Calculated results with some random noise added

Q: What does approximate hybrid DFT (HSE06) give for an Al substitutional on Zr adjacent to a Ta substitutional on Zr in monoclinic ZrO2 (P2_1/c)?
A: The transition level above valence band (0/-1) is 4.83 eV.

Q: What does approximate hybrid DFT (HSE06) give for a Ta substitutional on Hf in monoclinic HfZrO4 (Pc) (ordered arrangement of the alloy atoms) (remark: some electrons of Ta_Hf(-3) may be the host's own; some electrons of Ta_Hf(-4) may be the host's own)?
A: The transition level above valence band (-3/-4) is 5.19 eV.

Q: What does approximate hybrid DFT (HSE06) give for Si on Hf's site next to Ta on Hf's site in monoclinic HfO2 (P21/c) (remark: some electrons of Si_Hf–Ta_Hf(-2) may be the host's own)?
A: The transition level above valence band (-1/-2) is 5.01 eV.

Task: estimate the approximate hybrid DFT (HSE06) result for a Ge substitutional on Al adjacent to a N substitutional on O in alpha-Al2O3.
Answer: transition level above valence band (0/-2) 6.68 eV

Q: What does approximate hybrid DFT (HSE06) give for a Cu substitutional on Ga adjacent to a N substitutional on As in zincblende GaAs?
A: The transition level above valence band (0/-1) is 0.26 eV.

Q: What does approximate hybrid DFT (HSE06) give for a substitutional C atom adjacent to an interstitial Co atom in diamond cubic Si?
A: The transition level above valence band (+1/0) is 0.22 eV.

Q: What does approximate hybrid DFT (HSE06) give for a Si vacancy defect in 4H-SiC (P6_3mc) (remark: v_Si can rearrange into a lower defect)?
A: The transition level above valence band (-2/-3) is 2.14 eV.

Task: estimate the approximate hybrid DFT (HSE06) result for C on N's site next to Y on Al's site in wurtzite AlN (P63mc).
Answer: transition level above valence band (0/-1) 2.22 eV